Machine-learning estimates, not calculations

ML-estimated r2SCAN run on tetragonal ZrO2, Zr-site Re with an adjacent Zr vacancy in the -1 charge state finished: migration barrier = 3.51 eV